If I recall correctly, Sm₂MnFe₀.₀₄Ni₀.₉₆O₆ has an ML-estimated band gap of 2.0 eV.